Ba$_{2}$Ag$_{7}$Zn [No. 115]; ML-r2SCAN; resistivity–mean free path product (ρλ): 20.2 ×10⁻¹⁶ Ω m²
Li$_{3}$Mg$_{4}$Zr$_{8}$AsP$_{2}$ [No. 160]; ML-r2SCAN; interband part of Im ε(ω) at a photon energy of 5 eV: 7.25
Sc5Al3SiNi2Pt [P-3m1]; ML-r2SCAN; theoretical density: 5.21 g/cm^3
BaZnSn4Sb4 [Pnma]; ML-r2SCAN+rVV10; atomisation energy per atom including spin-orbit effects: 3.05 eV atom⁻¹
SrBi$_{3}$ [No. 59]; ML-r2SCAN+rVV10; reflectance at a wavelength of 633 nm: 63.9 %
SrGa$_{2}$Al$_{2}$ [No. 139]; ML-r2SCAN; lowest-energy plasmon: 13.1 eV
Mg2PoF8 [Imm2]; ML-r2SCAN shifted to the HSE06 gap + spin-orbit coupling; direct absorption onset at α = 1 μm⁻¹: 5.41 eV
Ni$_{2}$Rh$_{4}$GaAl [No. 123]; ML-r2SCAN; logarithmic volume derivative of the magnetic moment: 0.62